Sr3SnAs3 (P21/c); ML-r2SCAN and r2SCAN+rVV10; static dielectric constant 19.1
monoclinic Tl4Ni7(PO4)6 (Cm, #8); ML-r2SCAN+U and HSE06; static dielectric constant 12.5
orthorhombic NiAu2O4 (Imma, #74); ML-r2SCAN+rVV10; static dielectric constant 9.5
MgSiP2 (Pmc21); ML-HSEsol; static dielectric constant 9.4
cubic Ca3Sc2Zr3O12 (Ia-3d, #230); ML-r2SCAN; static dielectric constant 17.0
C16H13N3O2 (P-1); ML-r2SCAN+rVV10 and HSE06; static dielectric constant 4.05
monoclinic RuAsS (P2_1/c, #14); ML-r2SCAN; static dielectric constant 24.4
Na2Mg(CO3)2 (R-3m); ML-r2SCAN; static dielectric constant 6.53